Machine-learning estimates, not calculations

When a cubic CsCl(100)/orthorhombic YCuS2(100) junction is calculated with ML-estimated r2SCAN+rVV10, the separation work is 0.76 J/m^2.
When a Cu3Au-type NbIr3(100)/tetragonal HfSiS(001) junction is calculated with ML-estimated r2SCAN+rVV10, the separation work is 2.47 J/m^2.
We ran ML-estimated r2SCAN+rVV10 on a cubic BaMoO3(100)/cubic LaSn3(110) junction and found that its separation work is 1.83 J/m^2.
We ran ML-estimated r2SCAN+rVV10 on a cubic TiPtGe(100)/orthorhombic PtGeSe(010) junction and found that its separation work is 2.1 J/m^2.
When P4/mmm TlAlF4(001) on I222 Ag2BaSnSe4(001) is calculated with ML-estimated r2SCAN+rVV10, the separation work is 0.33 J/m^2.
We ran ML-estimated r2SCAN+rVV10 on a cubic GaAs(110)/orthorhombic ScAlN2(010) [wurtzite (10-10)] junction and found that its separation work is 1.31 J/m^2.
When a tetragonal Dy2O2Te(102)/orthorhombic MoO3(100) junction is calculated with ML-estimated r2SCAN+rVV10, the separation work is 0.91 J/m^2.
When an orthorhombic Hf3AlN(010)/full-Heusler Co2FeAl(110) junction is calculated with ML-estimated r2SCAN+rVV10, the separation work is 4.18 J/m^2.
We ran ML-estimated r2SCAN+rVV10 on a NaCl-type InTe(100)/orthorhombic Sr3P4(100) junction (remark: this method failed a lab check: work of separation) and found that its separation work is 0.95 J/m^2.
When a body-centered cubic Nb(100)/tetragonal BaTe3(100) junction is calculated with ML-estimated r2SCAN+rVV10 (remark: this method failed a lab check: work of separation), the separation work is 3.11 J/m^2.
When a tetragonal MoB(001)/tetragonal Co2B(101) junction is calculated with ML-estimated r2SCAN+rVV10, the separation work is 4.87 J/m^2.
When an ε-Ni3N(0001)/monoclinic Te2O5(100) junction is calculated with ML-estimated r2SCAN+rVV10 (remark: this method failed a lab check: work of separation), the separation work is 2.69 J/m^2.
We ran ML-estimated r2SCAN+rVV10 on Cmc21 Cs2Se3(110) on C2/c LaNbO4(22-1) and found that its separation work is 0.62 J/m^2.
We ran ML-estimated r2SCAN+rVV10 on an orthorhombic BaAg2(011)/face-centered cubic Au(110) junction and found that its separation work is 2.01 J/m^2.
When an inverse perovskite Ti3AlN(100)/orthorhombic Cr3C2(101) junction is calculated with ML-estimated r2SCAN+rVV10, the separation work is 4.09 J/m^2.
When a cubic Ca(110)/D03 Fe3Si(110) junction is calculated with ML-estimated r2SCAN+rVV10, the separation work is 1.92 J/m^2.
We ran ML-estimated r2SCAN+rVV10 on Fd-3m LiZn(110) on P6222 NbGe2(0001) and found that its separation work is 2.31 J/m^2.
We ran ML-estimated r2SCAN+rVV10 on a body-centered cubic V(110)/trigonal MgCl2(0001) junction (remark: this method failed a lab check: work of separation) and found that its separation work is 0.2 J/m^2.
When a cubic Ge(110)/bixbyite-type Pr2O3(110) junction is calculated with ML-estimated r2SCAN+rVV10, the separation work is 1.53 J/m^2.
When Pd(001) on B-ended W2B(001) (CuAl2 structure) is calculated with ML-estimated r2SCAN+rVV10 (remark: this method has passed no lab check, and failed one on pairs that react), the ideal work of separation (W_sep) is 4.44 J/m^2.
When a cubic Ir(111)/cubic ScSe(100) junction is calculated with ML-estimated r2SCAN+rVV10, the separation work is 2.93 J/m^2.
When a D019 Ti3Al(0001)/tetragonal Ta5Si3(110) junction is calculated with ML-estimated r2SCAN+rVV10, the separation work is 4.38 J/m^2.
When a L12 TmIn3(100)/tetragonal ZnGa2S4(100) junction is calculated with ML-estimated r2SCAN+rVV10 (remark: this method failed a lab check: work of separation), the separation work is 1.21 J/m^2.
When P63/mcm Y5Ge3(0001) on Pnma Co2Si(101) is calculated with ML-estimated r2SCAN+rVV10, the separation work is 3.27 J/m^2.
When a cubic GeTe(100)/triclinic Nb2Se9(010) junction is calculated with ML-estimated r2SCAN+rVV10, the separation work is 0.59 J/m^2.
We ran ML-estimated r2SCAN+rVV10 on a hexagonal MoC(11-20)/hexagonal WC(10-10) junction and found that its separation work is 4.86 J/m^2.
We ran ML-estimated r2SCAN+rVV10 on Ag(001)/Zr-terminated 211 MAX-structured Zr2SnC(0001) (remark: this method has passed no lab check, and failed one on pairs that react) and found that its ideal work of separation (W_sep) is 3.14 J/m^2.
We ran ML-estimated r2SCAN+rVV10 on Al(001)/rutile-structured SnO2(101) (remark: this method failed a lab check: a work of adhesion's change between two substrates) and found that its ideal work of separation (W_sep) is 2.75 J/m^2.
We ran ML-estimated r2SCAN+rVV10 on a cubic HfPdSn(100)/cubic perovskite RbCaF3(100) junction and found that its separation work is 0.94 J/m^2.
We ran ML-estimated r2SCAN+rVV10 on a cubic TiN(100)/orthorhombic Na2PtO2(011) junction (remark: this method failed a lab check: work of separation) and found that its separation work is 0.77 J/m^2.
We ran ML-estimated r2SCAN+rVV10 on a hexagonal Nb2GaC(0001)/orthorhombic BiInO3(010) junction (remark: this method failed a lab check: work of separation) and found that its separation work is 3.64 J/m^2.
When Pm-3m YbIn(111) on R-3m B6P(0001) is calculated with ML-estimated r2SCAN+rVV10 (remark: this method failed a lab check: work of separation), the separation work is 2.88 J/m^2.